Estimated by a model fitted to DFT

monoclinic hafnia, Na-Mg pair (Na_Hf–Mg_Hf) by ML-estimated DFT-HSE06 (remark: shallow levels aren't counted) → transition level above valence band (0/-1) 0.86 eV